Output of a DFT surrogate for materials that may not exist (not first-principles results).

## Ca2ScWO6 [P21/c, monoclinic]
ML-r²SCAN+U and HSE06 results
total (electronic + ionic) dielectric constant: 25

## (001) Sc8Ti surface [I4/mmm, tetragonal]
ML-r²SCAN results
work function: 3.2 eV